A fitted model's guesses for known or invented materials.

[ML-r2SCAN meta-GGA] orthorhombic (H3O)LiSeO4 in No. 33: lattice vibrational free energy at 600 K = 56 meV atom⁻¹
[ML-r2SCAN meta-GGA] tetragonal LiNbZn4Sn3O13 in No. 95: lattice vibrational free energy at 200 K = 54.5 meV atom⁻¹
[ML-r2SCAN meta-GGA] Zr4SnB2Si2 in R3m: mass per unit volume = 6.03 g/cm^3
[ML-r2SCAN meta-GGA] hexagonal RbAg3Al2 in No. 191: spectral reflectance R(λ) at 650 nm = 63.3 %